Q: What does ML-r²SCAN give for Mg2Ag7Al2 (#44)?
A: The highest plasma frequency is 6.66 eV.

Task: estimate the ML-r²SCAN result for Rh5GeAs (#123).
Answer: highest plasma frequency 4.83 eV

Q: What does ML-r²SCAN give for HfMg5In5CoAu6 (#5)?
A: The highest plasma frequency is 3.80 eV.

Task: estimate the ML-r²SCAN result for Hf8Ti3Zn6In2 (#123).
Answer: highest plasma frequency 2.72 eV